{"formula": "H6KLaMg", "sg": "P-6, no. 174", "xc": "ML-r²SCAN", "effective electron mass in the c direction [m₀]": 0.94}
{"formula": "BiCaCl6K", "sg": "P-31c, no. 163", "xc": "ML-r2SCAN+rVV10", "effective electron mass in the c direction [m₀]": 6.0}
{"formula": "Li2MnO6SnV", "sg": "C2, no. 5", "xc": "ML-r2SCAN+U", "effective electron mass in the c direction [m₀]": 6.3}
{"formula": "Cl4MnSr", "sg": "P4/nbm, no. 125", "xc": "ML-r2SCAN+U", "effective electron mass in the c direction [m₀]": 4.2}
{"formula": "KScBe3ZnTe6", "sg": "Cmcm", "xc": "ML-r²SCAN", "effective electron mass in the c direction [m₀]": 1.36}
{"formula": "Ba4S6U", "sg": "R-3c, no. 167", "xc": "ML-r2SCAN+rVV10", "effective electron mass in the c direction [m₀]": 3.6}
{"formula": "B2CaSe4", "sg": "Pcca, no. 54", "xc": "ML-r²SCAN", "effective electron mass in the c direction [m₀]": 0.99}
{"formula": "Ag3Sr2SbO6", "sg": "Fddd", "xc": "ML-r²SCAN", "effective electron mass in the c direction [m₀]": 0.41}
{"formula": "AlCsO4Zr", "sg": "Imm2, no. 44", "xc": "ML-r²SCAN", "effective electron mass in the c direction [m₀]": 1.63}
{"formula": "CuRbSe2Zn", "sg": "Cmme, no. 67", "xc": "ML-r2SCAN+rVV10", "effective electron mass in the c direction [m₀]": 0.47}
{"formula": "GaO8Sr4Ta", "sg": "Cmmm, no. 65", "xc": "ML-r2SCAN+U", "effective electron mass in the c direction [m₀]": 0.99}
{"formula": "AgF12Mo3Rb2", "sg": "R-3m, no. 166", "xc": "ML-r2SCAN+U", "effective electron mass in the c direction [m₀]": 0.84}
{"formula": "Cd2Cl9Cs3Sr", "sg": "P-3m1, no. 164", "xc": "ML-r2SCAN+rVV10", "effective electron mass in the c direction [m₀]": 0.45}
{"formula": "AsBa7P17Sr7Zn7", "sg": "P21, no. 4", "xc": "ML-r2SCAN+rVV10", "effective electron mass in the c direction [m₀]": 0.90}
{"formula": "BaMoO8Y2", "sg": "P-3, no. 147", "xc": "ML-r2SCAN+U", "effective electron mass in the c direction [m₀]": 9.1}
{"formula": "AlMgS4Sc", "sg": "Imma, no. 74", "xc": "ML-r²SCAN", "effective electron mass in the c direction [m₀]": 0.48}
{"formula": "CaKPRaS6", "sg": "C2, no. 5", "xc": "ML-r2SCAN+rVV10", "effective electron mass in the c direction [m₀]": 1.17}
{"formula": "Ag3Nb3O8S16V6", "sg": "C2/c, no. 15", "xc": "ML-r²SCAN", "effective electron mass in the c direction [m₀]": 5.0}
{"formula": "In2S5", "sg": "I4/m", "xc": "ML-r2SCAN+rVV10", "effective electron mass in the c direction [m₀]": 0.35}
{"formula": "BiO4Ta", "sg": "Pna21, no. 33", "xc": "ML-r²SCAN", "effective electron mass in the c direction [m₀]": 1.15}
{"formula": "calcium fluoroberyllate", "sg": "P4/nbm, no. 125", "xc": "ML-r2SCAN+U", "effective electron mass in the c direction [m₀]": 0.64}
{"formula": "F3Nb2O21Sb6Ta", "sg": "Pmma, no. 51", "xc": "ML-r²SCAN", "effective electron mass in the c direction [m₀]": 0.68}
{"formula": "In4S9Sc2", "sg": "P-3c1, no. 165", "xc": "ML-r²SCAN", "effective electron mass in the c direction [m₀]": 1.10}
{"formula": "CaRuF5", "sg": "C2/c", "xc": "ML-r2SCAN+U", "effective electron mass in the c direction [m₀]": 6.0}